compound  symmetry  method  remark  result
amorphous La73S14Fe13 oxynitride with 37% N  -  ML-r2SCAN with HSE06's shift  a learned potential made the glass; this method failed a lab check  predicted E_Tauc 3.1 eV
TaBaCs5P4  #9  ML-HSE06 hybrid DFT  -  predicted energy band gap 1.7 eV
W2CrSc2LuO6  #15  ML-r2SCAN+U  -  mh* 2.2 m0
ErSi on AlN(10-10)  -  ML-r2SCAN with HSE06 band edges  this method failed a lab check; 4f levels left out  n-SBH 2.5 eV